Approximate values from a learned model for real and hypothetical materials.

We ran ML-DFT-r2SCAN on RhRuNi2Ga2V2 (space group P4mm, tetragonal) and found that its Weiss constant θ is 212 K.

When SnAuLa3Se7 (space group P63, hexagonal) is calculated with ML-r²SCAN+rVV10 shifted to the HSE06 gap, the birefringence at 589 nm is 0.090.

We ran ML-DFT-r2SCAN on Ca5ZnPt4 (space group P4/mmm) and found that its single-crystal elastic constant C12 is 44 GPa.

We ran ML-r²SCAN+U on GaTi2Fr2F10 (space group Pc, monoclinic) and found that its c-axis electron effective mass is 16.1 m0.